Surrogate-model predictions

Crystal	Space group	Case	Method	Remark	Result
wurtzite gallium nitride	P6_3mc	Ge-Ga pair (Ge_Ga–Ga_i)	ML-predicted HSE06	-	binding energy Eb (positive = bound) for (Ge_Ga-Ga_i)^{••••} formed from Ge_Ga^{•} + Ga_i^{•••} -1.53 eV
BN	F-43m	Cl on N's site next to W on B's site	ML-predicted HSE06	shallow levels aren't counted	transition level ε(+3/+2) measured from the VBM 2.32 eV
monoclinic zirconia	-	In-Ti pair (In_Zr–Ti_Zr)	surrogate HSE06	-	binding energy Eb (positive = bound) for (In_Zr-Ti_Zr)′′ formed from In_Zr′ + Ti_Zr′ -0.13 eV
Cu2O (cuprous oxide)	Pn-3m	C-vacancy pair (C_O–V_O)	ML-estimated HSE06	-	binding energy Eb (positive = bound) for (C_O-V_O)′ formed from C_O′ + V_O^{×} 0.2 eV
2H-tungsten diselenide	-	F-P pair (F_Se–P_Se)	ML-HSE06	-	binding energy Eb (positive = bound) for Fermi level in the middle of the gap 0.6 eV
β-silicon nitride	-	V_N-mediated Br_N diffusion, q = +3	ML-r²SCAN	-	migration barrier 4.68 eV
rutile tin dioxide	-	Ti-F pair (Ti_Sn–F_i)	ML-predicted HSE06	shallow levels aren't counted	transition level ε(+1/0) measured from the VBM 0.58 eV
A-type lanthanum oxide	-	Fe-W pair (Fe_La–W_La)	ML-HSE06	shallow levels aren't counted	transition level ε(+3/+2) measured down from the CBM 2.92 eV
InP	F-43m	Mo migration by the vacancy mechanism, zinc-blende, on In's site, paired with a vacancy of In, charge 0	estimated r²SCAN	-	migration barrier 2.07 eV
monoclinic HfO2	P21/c	Al on Hf's site next to interstitial Cu	estimated HSE06	-	binding energy Eb (positive = bound) for (Al_Hf-Cu_i)^{••} formed from Al_Hf^{×} + Cu_i^{••} 1.5 eV
α-SnO	P4/nmm	Si on Sn's site next to interstitial Mn	ML-predicted HSE06	shallow levels aren't counted	transition level ε(+2/+1) measured from the VBM 0.45 eV
4H-silicon carbide	-	F-Te pair (F_C–Te_Si)	ML-HSE06	-	binding energy Eb (positive = bound) for (F_C-Te_Si)^{•••} formed from F_C^{•} + Te_Si^{••} 0.71 eV